Estimates for ideal, clean interfaces

| Compound | Theory | Remark | Work of separation [J m-2] |
|---|---|---|---|
| Im-3m W(110) on Pnma Co2Si(101) | estimated r2SCAN+rVV10 | - | 5.49 |
| film of ZrGe(001) on hexagonal MoTe2(0001) | estimated r2SCAN+rVV10 | this method failed a lab check: work of separation | 0.65 |
| film of YMg(110) on SiO2(110) (I-42d) | estimated r2SCAN+rVV10 | this method failed a lab check: work of separation | 2.67 |
| film of Ir2P(100) on PrMg(111) | estimated r2SCAN+rVV10 | - | 4.34 |
| film of tetragonal GeO2(110) on InOF(101) | estimated r2SCAN+rVV10 | - | 1.34 |
| film of BiCuS2(001) on SnS(100) | estimated r2SCAN+rVV10 | - | 0.37 |
| film of rock-salt NbN(100) on Gd2Ti2O7(100) | estimated r2SCAN+rVV10 | this method failed a lab check: work of separation | 1.63 |
| film of BaPd(010) on Li(100) | estimated r2SCAN+rVV10 | - | 0.66 |